Rough figures, taken from calculations and perturbed at random

{"compound": "zinc-blende GaSb", "system": "Ga_Sb substitutional defect immediately neighbouring a single Ga atom replacing Sb", "method": "approximate HSE06", "remark": "at or just beyond a band edge in HSE06", "distance of the -3/-4 level below the conduction band [eV]": -0.26}